Surrogate-model predictions

| formula | space group | system | method | remark | result |
|---|---|---|---|---|---|
| hafnium silicate | I4_1/amd | interstitial Nb diffusion, zircon-type, +3 charge state | ML-r²SCAN | - | migration barrier 0.63 eV |
| WSe2 | P63/mmc | Sb migration by the interstitial mechanism, bulk 2H, charge -1 | ML-predicted r²SCAN | - | migration barrier 1.13 eV |
| hafnia | Pca2_1 | interstitial As diffusion, polar orthorhombic, +3 charge state | ML-predicted r²SCAN | - | migration barrier 2.06 eV |
| cubic indium(III) oxide | - | Be-for-In substitution next to a K-for-In substitution | surrogate HSE06 | - | binding energy (Be(In)[0] + K(In)[2-] → (Be(In)–K(In))[2-], positive = bound) 0.94 eV |
| titanium dioxide | I4_1/amd | vacancy-mediated Te diffusion on the O sublattice, anatase, +2 charge state | ML-predicted r²SCAN | - | migration barrier 2.41 eV |
| 2H-molybdenum disulphide | - | C-for-Mo substitution next to the Cr interstitial | ML-estimated HSE06 | - | binding energy (C(Mo)[-] + Cr(i)[2+] → (C(Mo)–Cr(i))[+], positive = bound) 1.93 eV |
| ordered Hf0.5Zr0.5O2 | Pc | Ag-for-Zr substitution next to the C interstitial, an ordered alloy | ML-predicted HSE06 | shallow levels aren't counted | ε(2-/-) − E_v 3.69 eV |
| 4H-silicon carbide | P6_3mc | Zn-for-Si substitution next to a C interstitial | estimated HSE06 | - | binding energy (Zn(Si)[-] + C(i)[2+] → (Zn(Si)–C(i))[+], positive = bound) 2.67 eV |
| wurtzite ZnO | P63mc | Fe on Zn's site next to N on O's site | ML-HSE06 | - | binding energy (neutral pair from neutral constituents, positive = bound) 1.52 eV |
| baddeleyite (zirconium dioxide) | - | Ba-for-Zr substitution next to a Sr-for-Zr substitution | surrogate HSE06 | - | binding energy (Ba(Zr)[2-] + Sr(Zr)[2-] → (Ba(Zr)–Sr(Zr))[4-], positive = bound) -0.33 eV |
| Si | Fd-3m | vanadium migration by the vacancy mechanism, diamond-cubic, on Si's site, paired with a vacancy of Si, charge +1 | estimated r²SCAN | - | migration barrier 1.6 eV |
| silicon nitride | P6_3/m | interstitial Ta diffusion, β-phase, +1 charge state | estimated r²SCAN | - | migration barrier 0.99 eV |
| ZnTe | F-43m | Ti migration by the vacancy mechanism, zinc-blende, on Zn's site, paired with a vacancy of Zn, charge -3 | surrogate r²SCAN | - | migration barrier 1.54 eV |
| aluminum nitride | - | Mn-for-Al substitution next to the H interstitial | surrogate HSE06 | - | binding energy (Mn(Al)[-] + H(i)[+] → (Mn(Al)–H(i))[0], positive = bound) 1.31 eV |
| cubic scandia | - | Li-for-Sc substitution next to the Li interstitial | ML-HSE06 | - | binding energy (Li(Sc)[+] + Li(i)[+] → (Li(Sc)–Li(i))[2+], positive = bound) 0.37 eV |
| alpha-quartz germania | - | Mg-for-Ge substitution next to an Y-for-Ge substitution | surrogate HSE06 | shallow levels aren't counted | E_c − ε(0/+) 3.9 eV |
| BN | F-43m | Ba on B's site next to Be on B's site | surrogate HSE06 | - | binding energy (neutral pair from neutral constituents, positive = bound) 2.45 eV |
| zinc selenide | - | Ga-for-Zn substitution next to a Sr-for-Zn substitution | estimated HSE06 | - | binding energy (E_F at the CBM, positive = bound) 0.13 eV |
| zinc-blende SiGe | F-43m | Zn on Ge's site next to interstitial Fe, an ordered alloy | ML-predicted HSE06 | - | binding energy (Zn(Ge)[2-] + Fe(i)[+] + h⁺ → (Zn(Ge)–Fe(i))[0], positive = bound) 1.11 eV |
| zinc-blende GaSb | F-43m | interstitial Be next to interstitial Ni | ML-HSE06 | - | binding energy (Be(i)[2+] + Ni(i)[0] → (Be(i)–Ni(i))[2+], positive = bound) 0.11 eV |
| InGaZnO4 | P2/m | Al on In's site next to interstitial Li, an ordered alloy | ML-estimated HSE06 | - | binding energy (Al(In)[0] + Li(i)[+] → (Al(In)–Li(i))[+], positive = bound) 0.14 eV |
| zinc-blende CdTe | F-43m | C on Te's site next to interstitial Cr | surrogate HSE06 | shallow levels aren't counted | ε(-/0) − E_v 1.07 eV |
| W | Im-3m | Y migration by the vacancy mechanism, bcc, on W's site, paired with a vacancy of W | surrogate r²SCAN | - | migration barrier 2.12 eV |
| rhombohedral LAO | R-3c | Mg-for-La substitution next to the Cr interstitial | ML-HSE06 | shallow levels aren't counted | E_c − ε(2-/-) 0.08 eV |